Estimates, from a fitted model

# ML-estimated thermal conductivity [W m⁻¹ K⁻¹]; ML-estimated melting point [kelvins]
NaY0.98Er0.02F4 | 4.6, 1156
BaCd₂Bi₂ | 1.2, 920
CuO0.99S0.01 | 6.2, 1439
NdGeS | 9, 1690
KScSeI₂ | 1.0, 1107
NaGaS2 | 3.5, 1167
Pt₀.₉₄As₀.₀₆ | 30, 1733
cubic Hf₀.₉₈Al₀.₀₂P₁.₂ (space group No. 225) | 8, 2305